Machine-learning estimates, not calculations

crystal & system & theory & migration barrier [eV] \\
\hline
monoclinic hafnium(IV) oxide & cadmium hopping between interstitial positions, charge state +2 & estimated DFT (r2SCAN) & 2.53 \\